Wherever a method is named below, the value is a machine-learned estimate of what it would give, not a calculation or measurement. Some random noise has been added.

The estimated HSE06 number for the complex binding energy (sum of the two neutral formation energies minus that of the neutral pair) of the nearest-neighbour pair of Zr at a site normally held by Ge and Nb at an interstitial site in Ge is 1.7 eV.
The short answer is that the estimated r2SCAN segregation energy for an interstitial Li atom located at the Si(111)/Pb (fcc) boundary (remark: an idealized interface) is -0.49 eV.
Note on monolayer MoSe2 with Ag at a site normally held by Mo sitting right next to an extra F atom on the monolayer: neutral binding energy (referenced to the two isolated neutral defects, positive if pairing is favoured) with estimated HSE06 is 1.38 eV.
With exchange and correlation described by estimated r2SCAN+rVV10, the work of separation after relaxation for the NiAl(110)/fluorite-type ThO2(111) boundary decorated with S at an areal density of 12.7 nm^-2 (remark: this method failed a lab check: a work of adhesion's change between two substrates) is 0.3 J/m2.
System: B on a host lattice site at the buried interface of Os (hcp)-covered Si(001) (remark: an idealized interface); functional: estimated r2SCAN; dopant segregation energy (best interface site relative to the semiconductor interior, negative if the interface is preferred): -0.77 eV.
Our estimated HSE06 estimate of the defect-defect binding energy for vanadium on the Sn sublattice and substitutional Cl on the O site in adjacent positions in the SnO2 lattice (remark: all defects neutral) is 1.0 eV.
Density functional theory with estimated HSE06 puts the binding energy (energy released when two neutral defects form a neutral pair) for the V_O defect paired with Ba on the La sublattice at nearest-neighbour distance in LaAlO3 (R-3c) at 3.83 eV.
In estimated HSE06, the neutral-pair binding energy associated with the nearest-neighbour pair of a single Si atom replacing O and an extra S atom between lattice sites in crystalline InGaZnO4, with Ga and Zn ordered in rows is about 4.7 eV.
What does estimated r2SCAN give for the bulk-to-interface segregation energy of interstitial Sc at the interface that Si(111) forms with PdH (relaxed from COD 1539199) (remark: an idealized interface)? -3.4 eV.
The estimated HSE06 result for the neutral-pair binding energy of a pair of adjacent defects in SiGe (F-43m) comprising interstitial vanadium and the Pt interstitial is 0.78 eV.
The estimated r2SCAN value of the segregation energy (final minus initial energy as the dopant leaves the semiconductor interior for the best interface site) for Te on the Si sublattice at the interface of Li on Si(111) (remark: an idealized interface) is about -3.3 eV.
With estimated r2SCAN, the segregation energy per dopant atom for Pd2Ge on Ge(111) with Cl at an interstitial site at the interface (remark: an idealized interface) is -2.33 eV.
The estimated HSE06 defect binding energy (pair and separate parts all uncharged, positive means bound) for Ti substituting for Sc next to Ba substituting for Sc in bixbyite Sc2O3 is about 4.97 eV.
Estimated HSE06 predicts the binding energy (drop in energy from two distant neutral defects to one neutral pair) for Cr occupying one Si site as a nearest neighbour of Cr on the Si sublattice in SiGe, ordered as zinc blende (the real alloy is random) to be 0.5 eV.
Entry for a single Cr interstitial at the junction of amorphous Tm0.7Al0.3O0.91N0.39 and SiGe3(001) (remark: an idealized interface; a learned potential made the glass): estimated r2SCAN energy of segregation (dopant at the optimal interface site minus dopant in the semiconductor) = about -4.3 eV.
